La2W2O9 [P-1], (100) surface by ML-r²SCAN → valence band maximum below the vacuum level 6.9 eV
monoclinic La(PaO3)2·H2O(11-1) surface [P21/c, No. 14] by ML-r²SCAN → valence band maximum below the vacuum level 5.3 eV
Fe2Se3O10 [P21/m], (010) surface by ML-r²SCAN+U → valence band maximum below the vacuum level 7.2 eV
tetragonal Cs2AgGaBr4Cl2(112) surface [I4/mmm, No. 139] by ML-r²SCAN+rVV10 → valence band maximum below the vacuum level 6.2 eV
hexagonal K3TaO4(10-10) surface [P63, No. 173] by ML-r²SCAN → valence band maximum below the vacuum level 4.2 eV
AgGaAlP5 [I-4], (001) surface by ML-r²SCAN → valence band maximum below the vacuum level 5.2 eV
orthorhombic Ca2AsN3(100) surface [Cmc21, No. 36] by ML-r²SCAN → valence band maximum below the vacuum level 3.0 eV
trigonal Zr2(SN2)N2(10-11) surface [P-3m1, No. 164] by ML-r²SCAN → valence band maximum below the vacuum level 5.3 eV
LuYO3 [Imma], (112) surface by ML-r²SCAN → valence band maximum below the vacuum level 5.7 eV
spinel zinc cobaltite(311) surface by ML-r²SCAN → valence band maximum below the vacuum level 4.9 eV
CaFeO2Cl [C2/m], (100) surface by ML-r²SCAN → valence band maximum below the vacuum level 6.1 eV
rhombohedral Ca4PtO6(01-12) surface [R-3c, No. 167] by ML-r²SCAN → valence band maximum below the vacuum level 2.9 eV